| Crystal | Space group | Case | Method | Remark | Result |
|---|---|---|---|---|---|
| Y4V2ZnCdO12 | C2/c, monoclinic | - | ML-HSE06 hybrid DFT | - | estimated direct band gap 2.7 eV |
| Cu3Au(111) on top of Si-terminated A15-structured Mo3Si(110) | - | - | ML-r2SCAN+rVV10 | - | interfacial distance 1.6 Å |
| Sr2CuAs3Sn4 | P-4m2, tetragonal | - | ML-r2SCAN meta-GGA | - | optical reflectivity R at 550 nm 48 % |
| LiBeRhF6 | P-31c, trigonal | - | ML-r2SCAN shifted to the HSE06 gap | - | energy at which direct absorption first reaches 10 per micrometre 5.5 eV |
| TaPdGa | P-62m | - | ML-r2SCAN meta-GGA | - | cohesive energy with SOC 5.2 eV/atom |
| ZnFeInO4 | Imma, orthorhombic | at 300 K | ML-r2SCAN+U | - | percentage of κ_lat carried by phonon coherences 2 |
| Nb2CSeS | P321, trigonal | - | ML-r2SCAN meta-GGA | - | elastic anisotropy (universal index) 2.5 |
| P2Hg3 | Pnma, orthorhombic | manganese substituting for mercury, in the growth that favours it most | ML-r2SCAN+rVV10 with HSE06 band edges | further charges may be stable | defect formation energy ΔH_D,q (q = +2, E_F = E_V) 0.6 eV |
| Tl4Bi | R-3m | - | ML-r2SCAN meta-GGA | - | DOS(E_F) 0.47 per eV per atom |
| CaTiSn | P4/nmm, tetragonal | - | ML-r2SCAN meta-GGA | - | best-axis ρλ 51 ×10⁻¹⁶ Ω m² |
| ZrMo4Se8 | R3m, rhombohedral | - | ML-r2SCAN meta-GGA | - | spacing of the two lowest conduction bands in the spin channel of the CBM 0.1 eV |
| CeAuNi | Pnma, orthorhombic | - | ML-r2SCAN meta-GGA | - | Young modulus 62 GPa |
| La3PGeS7 | P63, hexagonal | - | ML-r2SCAN meta-GGA | - | maximum shear piezoelectric coefficient d 19 pC/N |
| Mg2Ti9Co16ReNi12 | Pmm2, orthorhombic | - | ML-r2SCAN meta-GGA | - | magnetic polarization J 0.35 T |
| CaDy4Y4SiSe5 | I212121, orthorhombic | - | ML-r2SCAN+rVV10 | - | lateral contraction ratio ν 0.24 |
| LuSiBO5 | P21/c, monoclinic | - | ML-r2SCAN + spin-orbit coupling | - | r²SCAN energy gap with spin-orbit interaction 6.2 eV |
| LaYHg | P4/nmm | - | ML-r2SCAN meta-GGA | - | net magnetic moment μ 0.03 μB/atom |
| HfZrTaNbMo2S10 | P1, triclinic | at 300 K | ML-r2SCAN+rVV10 | - | heat-capacity-weighted mean anharmonic linewidth relative to frequency (%) 0.8 |
| UAl2Si2 | P-3m1 | - | ML-r2SCAN meta-GGA | - | volume per atom 20 Å^3/atom |
| CdZr2O5 | Cmcm, orthorhombic | - | ML-r2SCAN, of the electrons alone, at long wavelengths | - | RI 2.0 |
| Ca2VIrW6O21 | P21/c, monoclinic | - | ML-r2SCAN+U shifted to the HSE06 gap | - | V_d 10 |
| Nd2FeMo3O10 | P21/m, monoclinic | - | ML-r2SCAN+U | - | volume per atom 12 Å^3/atom |
| Sc3Pd5Zn | P63/mcm | - | ML-r2SCAN meta-GGA | - | lowest principal unscreened plasma frequency 4.0 eV |
| La2Rh4Ge3Al | P-4m2, tetragonal | - | ML-r2SCAN meta-GGA | - | optical reflectivity R at 650 nm 51 % |